At the ML-r²SCAN with HSE06 band edges level, Se vacancy in ScGeSe3 (P21/c) (in the growth that favours it most) (remark: further charges may be stable) shows a ΔHf (EF = E_VBM + Eg/2) of 1.04 eV.
At the ML-r²SCAN+rVV10 with HSE06 band edges level, an Ag monovacancy (VAg) in CaAgScSe3 (P21/m) (growth conditions most conducive to defect formation) (remark: further charges may be stable) shows a ΔHf (EF = E_VBM + Eg/2) of -0.13 eV.
At the ML-r²SCAN with HSE06 band edges level, a Li monovacancy (VLi) in spinel lithium molybdate (growth conditions most conducive to defect formation) (remark: further charges may be stable) shows a ΔHf (EF = E_VBM + Eg/2) of 0.77 eV.
At the ML model of the study of a defect (r²SCAN, against HSE06's band edges) level, a N monovacancy (VN) in BaAlSnN3 (P21) (remark: further charges may be stable) shows a formation energy of the defect with the Fermi level at mid-gap, under growth conditions that favour it of 1.27 eV.
At the ML model of the study of a defect (r²SCAN+rVV10, against HSE06's band edges, with one trapped carrier's self-interaction removed) level, Li on Mg's site in Mg4TeSe3 (I-42m) (remark: further charges may be stable) shows a formation energy of the defect with the Fermi level at mid-gap, under growth conditions that favour it of 0.55 eV.
At the ML model of the study of a defect (r²SCAN, against HSE06's band edges) level, a Li substitutional on Mg (LiMg) in magnesium metasilicate (Pnma) (remark: further charges may be stable) shows a formation energy of the defect with the Fermi level at mid-gap, under growth conditions that favour it of -1.12 eV.
At the ML-r²SCAN with HSE06 band edges level, a Sb substitutional on S (SbS) in Sr2P2S6 (P21/c) (growth conditions most conducive to defect formation) (remark: further charges may be stable) shows a ΔHf (EF = E_VBM + Eg/2) of 1.84 eV.
At the ML model of the study of a defect (r²SCAN+rVV10, against HSE06's band edges) level, an Al substitutional on Mg (AlMg) in ordered MgGeAs0.5P1.5 (C2) (remark: further charges may be stable) shows a formation energy of the defect with the Fermi level at mid-gap, under growth conditions that favour it of 0.52 eV.
According to ML-r²SCAN with HSE06 band edges, Sn on In's site in Ag2InBS4 (I-4) (in the growth that favours it most) (remark: further charges may be stable) has a ΔHf (EF = E_VBM + Eg/2) of 0.61 eV.
At the ML-r²SCAN with HSE06 band edges level, a Sr substitutional on Cs (SrCs) in ordered Cs1.5K0.5HfBi2 (Ibam) (growth conditions most conducive to defect formation) (remark: further charges may be stable) shows a ΔHf (EF = E_VBM + Eg/2) of 0.79 eV.
At the ML model of the study of a defect (r²SCAN, against HSE06's band edges) level, a C interstitial defect (C_i) in CuGe12Si16P3 (P1) (remark: further charges may be stable) shows a formation energy of the defect with the Fermi level at mid-gap, under growth conditions that favour it of 3.35 eV.
According to ML-r²SCAN with HSE06 band edges, a B substitutional on C (BC) in ThSiC2 (Pbca) (growth conditions most conducive to defect formation) (remark: further charges may be stable) has a ΔHf (EF = E_VBM + Eg/2) of 0.99 eV.
At the ML-r²SCAN with HSE06 band edges level, an As substitutional on S (AsS) in BeIn2SiS4 (P-1) (growth conditions most conducive to defect formation) (remark: further charges may be stable) shows a ΔHf (EF = E_VBM + Eg/2) of 0.42 eV.
According to ML-r²SCAN with HSE06 band edges, an Ag substitutional on In (AgIn) in ordered In1.5Ga0.5O3 (Ia-3) (growth conditions most conducive to defect formation) (remark: further charges may be stable) has a ΔHf (EF = E_VBM + Eg/2) of 2.41 eV.
According to ML-r²SCAN+rVV10 with HSE06 band edges, an In substitutional on Cd (InCd) in ordered Cd0.5Zn0.5Te (I-42d) (growth conditions most conducive to defect formation) (remark: further charges may be stable) has a ΔHf (EF = E_VBM + Eg/2) of 0.20 eV.
At the ML-r²SCAN with HSE06 band edges level, Mg on Ca's site in Ca7CrN6 (Pbcn) (in the growth that favours it most) (remark: further charges may be stable) shows a ΔHf (EF = E_VBM + Eg/2) of 0.48 eV.
At the ML-r²SCAN+rVV10 with HSE06 band edges level, N on Se's site in YPSe3S (P-1) (in the growth that favours it most) (remark: further charges may be stable) shows a ΔHf (EF = E_VBM + Eg/2) of 1.44 eV.
According to ML-r²SCAN with HSE06 band edges, Li on Sr's site in SrHfO3 (Pnma) (in the growth that favours it most) (remark: further charges may be stable) has a ΔHf (EF = E_VBM + Eg/2) of 0.16 eV.
According to ML-r²SCAN with HSE06 band edges, a Pr substitutional on La (PrLa) in lanthanum niobate (C2/c) (growth conditions most conducive to defect formation) (remark: further charges may be stable) has a ΔHf (EF = E_VBM + Eg/2) of 0.02 eV.
At the ML model of the study of a defect (r²SCAN+rVV10, against HSE06's band edges) level, N on Te's site in BiSb7Te12 (C2/m) (remark: further charges may be stable) shows a formation energy of the defect with the Fermi level at mid-gap, under growth conditions that favour it of 2.63 eV.
At the ML-r²SCAN with HSE06 band edges level, a N substitutional on O (NO) in barium orthotitanate (P21/c) (growth conditions most conducive to defect formation) (remark: further charges may be stable) shows a ΔHf (EF = E_VBM + Eg/2) of 1.58 eV.
At the ML-r²SCAN+rVV10 with HSE06 band edges level, a Mg substitutional on Na (MgNa) in Na2SiO2(OH)2·4H2O (P-1) (growth conditions most conducive to defect formation) (remark: further charges may be stable) shows a ΔHf (EF = E_VBM + Eg/2) of 1.22 eV.
At the ML-r²SCAN with HSE06 band edges level, an As antisite on the P site (AsP) in ordered AlAs0.5P0.5 (P-4m2) (growth conditions most conducive to defect formation) (remark: further charges may be stable) shows a ΔHf (EF = E_VBM + Eg/2) of -0.02 eV.
At the ML model of the study of a defect (r²SCAN, against HSE06's band edges) level, a H interstitial defect (H_i) in tetragonal lithium indium oxide (remark: further charges may be stable) shows a formation energy of the defect with the Fermi level at mid-gap, under growth conditions that favour it of 0.19 eV.
At the ML-r²SCAN with HSE06 band edges level, a Zr substitutional on Lu (ZrLu) in lutetium stannate (Fd-3m) (growth conditions most conducive to defect formation) (remark: further charges may be stable) shows a ΔHf (EF = E_VBM + Eg/2) of -0.02 eV.
At the ML model of the study of a defect (r²SCAN, against HSE06's band edges, with one trapped carrier's self-interaction removed) level, a Co substitutional on Sn (CoSn) in CeLaRhSnO6 (R3) (remark: further charges may be stable) shows a formation energy of the defect with the Fermi level at mid-gap, under growth conditions that favour it of -0.04 eV.
At the ML-r²SCAN with HSE06 band edges level, interstitial C in GeC (P3m1) (in the growth that favours it most) (remark: further charges may be stable) shows a ΔHf (EF = E_VBM + Eg/2) of 6.03 eV.
According to an ML model of the study of a defect (r²SCAN, against HSE06's band edges), a Cu substitutional on Ga (CuGa) in ordered In0.75Ga0.25P (P-43m) (remark: further charges may be stable) has a formation energy of the defect with the Fermi level at mid-gap, under growth conditions that favour it of 1.24 eV.
According to ML-r²SCAN with HSE06 band edges, a N antisite on the B site (NB) in monoclinic lithium boron nitride (growth conditions most conducive to defect formation) (remark: further charges may be stable) has a ΔHf (EF = E_VBM + Eg/2) of 2.07 eV.
According to ML-r²SCAN with HSE06 band edges, a neodymium atom occupying a copper lattice site in tetragonal AlBCu2Se4 (I-4) (growth conditions most conducive to defect formation) (remark: further charges may be stable) has a ΔHf (EF = E_VBM + Eg/2) of 4.77 eV.
According to an ML model of the study of a defect (r²SCAN+rVV10, against HSE06's band edges), Ag on Mg's site in MgBeSn2As4 (I-4) (remark: further charges may be stable) has a formation energy of the defect with the Fermi level at mid-gap, under growth conditions that favour it of 0.56 eV.